Note: every value here is a machine-learned estimate of the named method's result; none was calculated or measured. Some random noise has been added.

The entry for IrO2(101) (rutile structure) covered first with 11.2 atoms of C per square nanometre and then with Rh(111) (remark: this method has passed no lab check, and failed one on pairs that react) records the ML-r2SCAN+rVV10 work of separation (relaxed, with the impurity staying on whichever surface gives the lower energy) as 3.01 J/m2.
The predicted relaxed work of separation for Cu(001) on Mo2C(111) (ζ-Fe2N structure) with 8.2 atoms of N per square nanometre where the two meet (remark: not checked against measurements), using ML-r2SCAN, is 1.9 J/m2.
Based on ML-r2SCAN+rVV10, the relaxed work of separation (cost per unit area of detaching the film, with the impurity on the more favourable face) for a film of Al3Sc(111) on Sn-ended 211 MAX-type Zr2SnC(0001) with 11.8 atoms/nm² of O at the interface (remark: this method has passed no lab check, and failed one on pairs that react) is estimated at about 0.9 J/m2.
The ML-r2SCAN+rVV10 prediction for the relaxed adhesion energy (work per area to split the interface, minimized over which surface keeps the impurity) of the La(001)/Hf-ended SrHfO3(101) (orthorhombic perovskite structure) boundary decorated with 2.3e14 Cl atoms per square centimetre (remark: this method failed a lab check: a work of adhesion's change between two substrates) is 1.57 J/m2.
The value we adopt for the ML-r2SCAN+rVV10 relaxed work of separation (impurity left on the energetically preferred surface) of the interface between Sb(0001) and B-ended aluminium diboride-type ZrB2(0001) containing 2.00 ML of Cr (remark: this method has passed no lab check, and failed one on pairs that react) is about 3.00 J/m2.
Using ML-r2SCAN, we find that the relaxed film-substrate work of separation for the In(101)-on-N-ended TaN(0001) (tungsten carbide structure) interface carrying O impurities at 3.0e14 cm⁻² (remark: not checked against measurements) is 1.6 J/m2.
